Estimates for ideal, clean interfaces

Compound; Method; Remark; Result
rhombohedral germanium telluride (11-20)/cubic copper(I) iodide (110); ML-estimated r2SCAN+rVV10; -; work of interfacial separation 0.61 J/m²
cubic zinc selenide (110)/cubic ruthenium monosilicide (100); ML-estimated r2SCAN+rVV10; -; work of interfacial separation 1.13 J/m²
P6/mmm MgB2(10-11) on Pnma NiGe(101); ML-estimated r2SCAN+rVV10; -; work of interfacial separation 2.6 J/m²
cubic SiC2N4(111)/cubic indium antimonide (111)A; ML-estimated r2SCAN+rVV10; -; work of interfacial separation 0.96 J/m²
cubic scandium monoselenide (100)/cubic dititanium carbide (100); ML-estimated r2SCAN+rVV10; -; work of interfacial separation 1.53 J/m²
orthorhombic nickel germanide (011)/tetragonal dihafnium silicide (101); ML-estimated r2SCAN+rVV10; -; work of interfacial separation 3.12 J/m²
RuAl(110) on SrMoO3(110) (cubic perovskite structure); ML-estimated r2SCAN+rVV10; this method has passed no lab check, and failed one on pairs that react; work of separation (WoS) 2.09 J/m²
F-43m BeSe(100) on Fm-3m Cs2PtCl6(100); ML-estimated r2SCAN+rVV10; -; work of interfacial separation 0.44 J/m²
orthorhombic ZrPtGe(101)/orthorhombic AlInN2(010) [wurtzite (10-10)]; ML-estimated r2SCAN+rVV10; this method failed a lab check: work of separation; work of interfacial separation 2.34 J/m²
hexagonal PtSn(10-11)/rock-salt indium monotelluride (111); ML-estimated r2SCAN+rVV10; -; work of interfacial separation 1.75 J/m²
tetragonal hafnium dihydride (101)/orthorhombic molybdenum diphosphide (010); ML-estimated r2SCAN+rVV10; -; work of interfacial separation 2.16 J/m²
hexagonal ruthenium(10-11)/cubic YMg(110); ML-estimated r2SCAN+rVV10; -; work of interfacial separation 3.66 J/m²
hexagonal Pt2Si3(10-10)/hexagonal zinc sulfide (10-10) [4H polytype]; ML-estimated r2SCAN+rVV10; this method failed a lab check: work of separation; work of interfacial separation 1.14 J/m²
orthorhombic palladium tetrafluoride (100)/hexagonal silver cobalt oxide (0001); ML-estimated r2SCAN+rVV10; -; work of interfacial separation 2.64 J/m²
β-PbF2(110)/cubic strontium chloride (110); ML-estimated r2SCAN+rVV10; -; work of interfacial separation 0.54 J/m²
sulvanite-type copper vanadium selenide (100)/cubic silver bromide (100); ML-estimated r2SCAN+rVV10; -; work of interfacial separation 0.79 J/m²
cubic Laves phase PrPt2(100)/stannite silver zinc tin sulfide (001); ML-estimated r2SCAN+rVV10; this method failed a lab check: work of separation; work of interfacial separation 2.24 J/m²
rhombohedral barium titanate (11-20)/cubic lead titanate (100); ML-estimated r2SCAN+rVV10; -; work of interfacial separation 1.63 J/m²
barium tungstate (001) with a lithium(110) overlayer; ML-estimated r2SCAN+rVV10; this method failed a lab check: a work of adhesion's change between two substrates; work of separation (WoS) 0.88 J/m²
Pm-3m Sr3SnO(110) on Im-3m Mo(110); ML-estimated r2SCAN+rVV10; -; work of interfacial separation 1.39 J/m²
Fd-3m ScNi2(100) on P-6m2 WN(0001); ML-estimated r2SCAN+rVV10; -; work of interfacial separation 5.02 J/m²
hexagonal rhenium(0001)/cubic ScPt(111); ML-estimated r2SCAN+rVV10; -; work of interfacial separation 3.44 J/m²
P4/mmm FePt(101) on P4/mcc NbTe4(110); ML-estimated r2SCAN+rVV10; -; work of interfacial separation 1.4 J/m²
scheelite-type SrZnF4(112)/hexagonal cadmium selenide (11-20); ML-estimated r2SCAN+rVV10; -; work of interfacial separation 0.68 J/m²
cubic Sr3SnO(100)/hexagonal nickel antimonide (10-10); ML-estimated r2SCAN+rVV10; -; work of interfacial separation 1.52 J/m²
P-62m Pd2Si(10-10) on P-3m1 MgO2H2(0001); ML-estimated r2SCAN+rVV10; this method failed a lab check: work of separation; work of interfacial separation 0.49 J/m²
trigonal platinum diselenide (0001)/C40 niobium digermanide (0001); ML-estimated r2SCAN+rVV10; -; work of interfacial separation 1.05 J/m²
titanium disilicide (001) (Cmcm)/orthorhombic palladium monogermanide (111); ML-estimated r2SCAN+rVV10; -; work of interfacial separation 2.84 J/m²
P21/m Nb2Se3(10-1) on Fm-3m SrF2(111); ML-estimated r2SCAN+rVV10; this method failed a lab check: work of separation; work of interfacial separation 0.47 J/m²
cubic iron rhodium (110)/wurtz-kesterite Ag2ZnSiS4(010); ML-estimated r2SCAN+rVV10; this method failed a lab check: work of separation; work of interfacial separation 1.36 J/m²
hexagonal Pt2B(0001)/orthorhombic CaNb2O4(010); ML-estimated r2SCAN+rVV10; this method failed a lab check: work of separation; work of interfacial separation 1.77 J/m²
CrB-type tantalum monoboride (111)/half-Heusler TaRuSb(110); ML-estimated r2SCAN+rVV10; this method failed a lab check: work of separation; work of interfacial separation 3.79 J/m²